formula & space group & case & method & remark & result \\
\hline
monoclinic Ca2WMoO6 (0 0 1) surface & P21/c, No. 14 & from the bulk band edges & ML-HSE06 & - & ionization potential 2.94 eV \\
Nb3Sb on amorphous Al2O3 & - & - & ML-r²SCAN & a learned potential made the glass; this method failed a lab check & metal gate effective work function 4.13 eV \\
MgZnSi2P4 & I-4 & (100) surface & ML-r²SCAN & - & surface energy 1.11 J m-2 \\
GeO & Pca21 & Sb on Ge's site & ML-HSE06 & further charges may be stable & (0/-) CTL above the VBM 1.82 eV \\